Surrogate-model predictions for possibly hypothetical materials:

With an ML model of the study of a defect (r2SCAN, against HSE06's band edges, with one trapped carrier's self-interaction removed), we obtain for O on P's site in ZnAlPSe (R3m) (remark: further charges may be stable) a defect's formation energy in mid-gap, under the growth that favours it of 2.61 eV.
With ML-r2SCAN+rVV10 with HSE06 band edges, we obtain for O on Te's site in Mg3BeTe4 (P-43m) (in the growth that favours it most) (remark: further charges may be stable) a formation energy with Fermi level in mid gap of 2.52 eV.
With ML-r2SCAN+rVV10 with HSE06 band edges, we obtain for the Se<sub>S</sub> defect in monoclinic LiCa<sub>8</sub>InSe<sub>2</sub>S<sub>8</sub> (No. 7) (in the growth that favours it most) (remark: further charges may be stable) a formation energy with Fermi level in mid gap of 0.07 eV.
With an ML model of the study of a defect (r2SCAN, against HSE06's band edges), we obtain for interstitial Cl in CaF2 (Fm-3m) (remark: further charges may be stable) a defect's formation energy in mid-gap, under the growth that favours it of 3.69 eV.
Calculations on the O<sub>Se</sub> defect in monoclinic As<sub>2</sub>Se<sub>3</sub> (No. 12) (in the growth that favours it most) with ML-r2SCAN+rVV10 with HSE06 band edges (remark: further charges may be stable) yield a formation energy with Fermi level in mid gap of 0.71 eV.
With ML-r2SCAN+rVV10 with HSE06 band edges, we obtain for the Bi<sub>Se</sub> defect in rhombohedral TeSe<sub>2</sub> (No. 166) (in the growth that favours it most) (remark: further charges may be stable) a formation energy with Fermi level in mid gap of 0.94 eV.
With ML-r2SCAN with HSE06 band edges, we obtain for the Ba<sub>La</sub> defect in monoclinic LaNbO<sub>4</sub> (No. 15) (in the growth that favours it most) (remark: further charges may be stable) a formation energy with Fermi level in mid gap of 0.41 eV.
With an ML model of the study of a defect (r2SCAN+rVV10, against HSE06's band edges), we obtain for interstitial H in Cu2WS4 (P-42m) (remark: further charges may be stable) a defect's formation energy in mid-gap, under the growth that favours it of 1.82 eV.
Calculations on the V<sub>La</sub> defect in orthorhombic AcLaW<sub>3</sub>O<sub>12</sub> (No. 62) (in the growth that favours it most) with ML-r2SCAN with HSE06 band edges (remark: further charges may be stable) yield a formation energy with Fermi level in mid gap of 3.18 eV.
With ML-r2SCAN with HSE06 band edges, we obtain for the Al<sub>B</sub> defect in rhombohedral PmAl<sub>3</sub>(BO<sub>3</sub>)<sub>4</sub> (No. 155) (in the growth that favours it most) (remark: further charges may be stable) a formation energy with Fermi level in mid gap of 1.56 eV.
Calculations on Ti on Ge's site in Al2GeO5 (Cc) (in the growth that favours it most) with ML-r2SCAN with HSE06 band edges (remark: further charges may be stable) yield a formation energy with Fermi level in mid gap of 0.37 eV.
With ML-r2SCAN with HSE06 band edges, we obtain for Cl_O in NdFe3B2O6 (P-31m, no. 162) (defect formation energy minimized over growth conditions) (remark: further charges may be stable) a formation energy with Fermi level in mid gap of 2.50 eV.